sodium zinc phosphide NaZnP in No. 194, gold substituting for phosphorus by ML-r2SCAN with HSE06 band edges (remark: further charges may be stable) -> transition level above valence band (0/-1) 1.05 eV
AgGaSe₂ (AGSe) in No. 33, magnesium substituting for gallium by ML-r2SCAN with HSE06 band edges (remark: further charges may be stable) -> transition level above valence band (0/-1) 0.06 eV
Sr5Ta2Ge2B2O17 in P-421m, Li on Sr's site by ML-DD-RSH-CAM (remark: further charges may be stable) -> transition level above valence band (0/-1) 2.17 eV
Ag₃AsS₄ (silver thioarsenate) in No. 31, tellurium substituting for arsenic by ML-r2SCAN with HSE06 band edges (remark: further charges may be stable) -> transition level above valence band (0/-1) 1.16 eV
C19H20O in Cmc21, N on O's site by ML-HSE06 (remark: further charges may be stable) -> transition level above valence band (0/-1) 2.72 eV
BaF2 in Fm-3m, K on Ba's site by ML-r2SCAN with HSE06 band edges (remark: further charges may be stable) -> transition level above valence band (0/-1) 2.40 eV
HgY₂SiSe₂S₂ in No. 42, vacant selenium site by ML-DD-RSH-CAM (remark: further charges may be stable) -> transition level above valence band (0/-1) 1.43 eV
CdTe (cadmium telluride) in No. 189, vacant tellurium site by ML-DD-RSH-CAM (remark: further charges may be stable) -> transition level above valence band (0/-1) 1.24 eV
GaAlSb2 in R3m, Ni on Ga's site by ML-DD-RSH-CAM (remark: further charges may be stable) -> transition level above valence band (0/-1) 0.08 eV
zirconium platinum gallium antimonide Zr₂Pt₂GaSb in No. 122, tin substituting for antimony by ML-DD-RSH-CAM (remark: further charges may be stable) -> transition level above valence band (0/-1) 0.03 eV
Ca3(BO3)2 in Pnnm, N on O's site by ML-r2SCAN with HSE06 band edges (remark: further charges may be stable) -> transition level above valence band (0/-1) 2.81 eV
barium magnesium arsenide BaMg₂As₂ in No. 164, lithium substituting for magnesium by ML-r2SCAN+rVV10 with HSE06 band edges (remark: further charges may be stable) -> transition level above valence band (0/-1) 0.08 eV
Hf₂N₂Se in No. 194, nitrogen interstitial by ML-HSE06 (remark: further charges may be stable) -> transition level above valence band (0/-1) 0.48 eV
calcium magnesium oxide Ca₂MgO₃ in No. 164, fluorine substituting for oxygen by ML-HSE06 (remark: further charges may be stable) -> transition level above valence band (0/-1) 5.67 eV
VFr₂SeS₂ in No. 12, nitrogen substituting for selenium by ML-HSE06 (remark: further charges may be stable) -> transition level above valence band (0/-1) 1.27 eV
Ag₂Ca₂SiO₅ in No. 11, cadmium substituting for silver by ML-r2SCAN with HSE06 band edges (remark: further charges may be stable) -> transition level above valence band (0/-1) 2.37 eV
beta-silicon triboride, indium substituting for silicon by ML-HSE06 (remark: further charges may be stable) -> transition level above valence band (0/-1) 1.34 eV
CuScO₂ (copper scandium oxide) in No. 194, hydrogen at an interstitial site by ML-r2SCAN with HSE06 band edges (remark: further charges may be stable) -> transition level above valence band (0/-1) 2.04 eV
Ba(AsF₆)₂ (barium hexafluoroarsenate) in No. 1, carbon substituting for arsenic by ML-HSE06 (remark: further charges may be stable) -> transition level above valence band (0/-1) 3.15 eV
lead gallium oxide PbGa₂O₄ in No. 70, vacant oxygen site by ML-DD-RSH-CAM (remark: further charges may be stable) -> transition level above valence band (0/-1) 4.38 eV
MgCu₂GeTe₃S in No. 8, gallium substituting for germanium by ML-HSE06 (remark: further charges may be stable) -> transition level above valence band (0/-1) 0.04 eV
Ga4Sb3As in I-42m, Mg on Ga's site by ML-HSE06 (remark: further charges may be stable) -> transition level above valence band (0/-1) 0.01 eV
BeGeAsP in No. 9, vacant phosphorus site by ML-r2SCAN with HSE06 band edges (remark: further charges may be stable) -> transition level above valence band (0/-1) 0.88 eV
AgInS₂ (silver indium sulfide) in No. 122, osmium substituting for indium by ML-HSE06 (remark: further charges may be stable) -> transition level above valence band (0/-1) 1.53 eV
beryllium cadmium tin arsenide BeCdSn₂As₄ in No. 82, lithium substituting for beryllium by ML-HSE06 (remark: further charges may be stable) -> transition level above valence band (0/-1) 0.02 eV
NbAl₃Ca₃Si₂O₁₄ in No. 150, hydrogen at an interstitial site by ML-HSE06 (remark: further charges may be stable) -> transition level above valence band (0/-1) 4.77 eV
Sr3Ca3Al2Sb3F9 in R-3, Sb on F's site by ML-HSE06 (remark: further charges may be stable) -> transition level above valence band (0/-1) 0.98 eV
SrGe(PSe4)2 in C2/m, Cd on Se's site by ML-r2SCAN with HSE06 band edges (remark: further charges may be stable) -> transition level above valence band (0/-1) 1.31 eV
GaSr₂AsSe₅ in No. 36, vacant strontium site by ML-HSE06 (remark: further charges may be stable) -> transition level above valence band (0/-1) 0.24 eV
Ge₄Se₃S in No. 2, nitrogen substituting for selenium by ML-HSE06 (remark: further charges may be stable) -> transition level above valence band (0/-1) 0.14 eV
IrS₂ (iridium disulfide) in No. 62, nitrogen substituting for sulfur by ML-DD-RSH-CAM (remark: further charges may be stable) -> transition level above valence band (0/-1) 0.11 eV
MgSrSi₂P₄ in No. 82, vacant phosphorus site by ML-HSE06 (remark: further charges may be stable) -> transition level above valence band (0/-1) 1.31 eV